Properties predicted by machine learning for materials that may not exist

ML-DFT-r2SCAN run on CaAlNd3O7 (space group P213), (110) surface, from the bulk band edges (remark: 4f levels left out) finished: IP = 5.14 eV
ML-DFT-r2SCAN run on SiC (10-17) surface (space group R-3m), from the bulk band edges finished: IP = 5.52 eV
ML-DFT-HSE06 run on Ra2SiS4 (100) surface (space group Pnma), from the bulk band edges finished: IP = 5.42 eV
ML-DFT-r2SCAN run on Rh2O3 (space group Pbcn), (100) surface, from the bulk band edges finished: IP = 4.96 eV
ML-DFT-HSE06 run on Ba3CaGe2Se4S4 (space group P21/m), (001) surface, from the bulk band edges finished: IP = 4.66 eV
ML-DFT-HSE06 run on Sr3Sb4 (100) surface (space group Fdd2), from the bulk band edges finished: IP = 4.08 eV
ML-DFT-HSE06 run on LaSbO4 (111) surface (space group Cmmm), from the bulk band edges finished: IP = 7.13 eV
ML-DFT-HSE06 run on Mg3MnPo2O8 (110) surface (space group P-1), from the bulk band edges finished: IP = 5.00 eV
ML-DFT-r2SCAN run on K2UO4 (001) surface (space group I4/mmm), from the bulk band edges finished: IP = 4.07 eV
ML-DFT-r2SCAN run on Hf3Ni4Bi4 (space group I-42m), (101) surface, from the bulk band edges finished: IP = 4.30 eV
ML-DFT-r2SCAN run on NaMg4As3 (space group R3), (21-31) surface, from the bulk band edges finished: IP = 4.04 eV
ML-DFT-r2SCAN run on CdZnGe2As4 (space group I-4), (100) surface, from the bulk band edges finished: IP = 4.90 eV
ML-DFT-r2SCAN run on Mg4B6O12S (space group I-43m), (110) surface, from the bulk band edges finished: IP = 7.64 eV
ML-r²SCAN+rVV10 run on Mg(N3)2 (010) surface (space group P21/c), from the bulk band edges finished: IP = 6.84 eV
ML-DFT-r2SCAN run on CsTaSiS5 (space group Pc), (11-3) surface, from the bulk band edges finished: IP = 5.93 eV
ML-DFT-HSE06 run on ScAlO3 (001) surface (space group Pnma), from the bulk band edges finished: IP = 7.44 eV
ML-DFT-HSE06 run on Mg3BeTe4 (102) surface (space group I-42m), from the bulk band edges finished: IP = 6.19 eV
ML-DFT-HSE06 run on Mg3TaO5 (space group P2/c), (010) surface, from the bulk band edges finished: IP = 3.06 eV
ML-DFT-HSE06 run on Na2CrTe2 (100) surface (space group Pnnm), from the bulk band edges finished: IP = 3.88 eV
ML-DFT-HSE06 run on Sr2CeNpN4 (space group P2/m), (001) surface, from the bulk band edges finished: IP = 2.33 eV
ML-DFT-r2SCAN run on BeMo3O7 (11-20) surface (space group P63), from the bulk band edges finished: IP = 6.11 eV
ML-DFT-HSE06 run on Ca2MnO4 (010) surface (space group Pbam), from the bulk band edges finished: IP = 4.96 eV
ML-DFT-HSE06 run on RbC4O4N3H2 (space group P-1), (111) surface, from the bulk band edges finished: IP = 7.06 eV
ML-DFT-HSE06 run on ordered Mg0.25Zn0.75Te (100) surface (space group P-43m), from the bulk band edges finished: IP = 5.69 eV